Predictions of a model fitted to DFT for possibly hypothetical materials (not simulated directly)

Compound & Symmetry & System & Method & Remark & Result \\
\hline
sodium strontium antimonide NaSrSb & Pnma & (201) face & ML-RPBE & - & RPBE-calculated carbon adsorption energy ΔE_C* 4.46 eV \\
PtIn2 & Fm-3m & (110) surface & ML-r2SCAN meta-GGA & - & workfunction 4.41 eV \\
sodium yttrium uranium telluride Na$_{2}$YUTe$_{4}$ & P2/m & - & ML-HSE06 hybrid DFT & - & electron effective mass 0.42 m₀ \\
Pr-Ca-Tl compound Pr$_{3}$Ca$_{4}$Tl$_{4}$ & Immm & - & ML-r2SCAN meta-GGA & - & ρ(300 K) 105 μΩ cm \\
Pm-3m PrB6(111) on C2/m As2Te3(100) & - & - & ML-r²SCAN+rVV10 with HSE06 band edges & this method failed a lab check; 4f levels left out & Φ$_{Bn}$ 0.06 eV \\
magnesium copper phosphide Mg$_{3}$Cu$_{4}$P$_{4}$ & Immm & - & ML-r2SCAN meta-GGA & - & Drude plasma energy ħΩ_p 3.00 eV \\
YCrN3 & C2/c & interstitial N & ML-DD-RSH-CAM & further charges may be stable & (0/-1) level relative to the valence band maximum 2.04 eV \\
CdAlGeAs$_{3}$ & Cc & interstitial lithium & an ML model of the study of a defect (r²SCAN, against HSE06's band edges) & further charges may be stable & defect formation energy for a midgap Fermi level, minimized over the allowed atomic chemical potentials 0.58 eV \\
tantalum titanium germanide TaTiGe & P$\bar{6}$2m & - & ML-r2SCAN meta-GGA & - & Drude plasma energy ħΩ_p 2.50 eV \\
Nb-Ni compound Nb$_{2}$Ni & I4$_{1}$/amd & - & ML-r2SCAN meta-GGA & - & shear modulus G 68 GPa \\
junction between AlGaP (93.75% Al) and GaAsP (25% P) grown on In$_{0.6875}$Al$_{0.3125}$P(001) & - & - & ML-HSE06 + spin-orbit coupling & this method failed a lab check & electron barrier from Al$_{0.9375}$Ga$_{0.0625}$P into GaAs$_{0.75}$P$_{0.25}$ 0.29 eV \\
Ni-Pt-La compound NiPt$_{2}$La$_{3}$ & Cmmm & (001) face & ML-RPBE & - & RPBE-calculated oxygen adsorption energy ΔE_O* -1.83 eV \\
Nb & Im$\bar{3}$m & single copper impurity atom & ML-r2SCAN meta-GGA & - & solution energy E$_{sol}$ (elemental solute reference) 0.46 eV \\
thulium vanadium carbide TmVC$_{2}$ & P$\bar{6}$2m & - & ML-r2SCAN meta-GGA & - & shear modulus G 120 GPa \\
film of tetragonal Bi$_{2}$O$_{2}$Se(112) on β-K$_{2}$SO$_{4}$(100) & - & - & ML-r²SCAN+rVV10 with HSE06 band edges & - & hole barrier from Bi$_{2}$O$_{2}$Se into K$_{2}$SO$_{4}$ 2.58 eV \\
SrCu3Al2 & Pnma & (100) surface & an ML model of the study of adsorption in HSE06 (starting from r²SCAN's structures) & - & HSE06-calculated sulfur adsorption energy ΔE_S -2.63 eV \\